We used a machine-learned model to estimate what the named method would give for every value below; these are not calculations or measurements. Some random noise has been added.

The Eb (positive if bound) for neutral pair from neutral constituents that ML-estimated HSE06 assigns to a pair made of Br incorporated on the F sublattice and an interstitial Nb atom in cubic CaF2 is about -0.3 eV.
The ML-estimated HSE06 number for the defect-defect binding energy of a single bromine atom replacing Se and the cobalt adatom side by side in 1L WSe₂ (remark: all defects neutral) is 2.01 eV.
ML-estimated HSE06 | the sodium-nickel pair (Na_{i}–Ni_{Ti}) in rutile titania (P42/mnm) | complex binding energy for neutral defects (positive = bound) | about 2.67 eV
In this work, the pairing energy (neutral defects, > 0 is attractive) for the Pd_i-Li_Si associate in zinc-blende SiC at the ML-estimated HSE06 level is 6.1 eV.
Result for a pair made of Bi on the C site and a Pd interstitial in 3C-SiC (F-43m, #216), ML-estimated HSE06 level, complex binding energy (positive = bound) for neutral pair from neutral constituents: 0.4 eV.
According to ML-estimated HSE06, the binding energy E$_b$ for neutral defects (positive = bound) for a pair made of a tungsten substitutional on titanium and the titanium vacancy in tetragonal SrTiO$_3$ equals 2.60 eV.
The ML-estimated HSE06 functional places the pairing energy (> 0 is attractive) for neutral defects for the arsenic-phosphorus pair (As(Al)–P(N)) in wurtzite aluminum nitride (P6₃mc) at 1.86 eV.
Applied to the Ca_Si-Pd_Si associate in alpha-quartz SiO2, ML-estimated HSE06 gives the binding energy for neutral defects (positive means attraction) as about 1.9 eV.
System: the Co interstitial complexed with a Sc self-interstitial in cubic Sc2O3; functional: ML-estimated HSE06; binding energy (energy released on pairing) for neutral defects: about 0.48 eV.
Next is a nearest-neighbor Li(Ti)–Te(O) pair in rutile titania, where ML-estimated HSE06 puts the E_b for neutral defects (energy cost of separating the pair) at 4.8 eV.
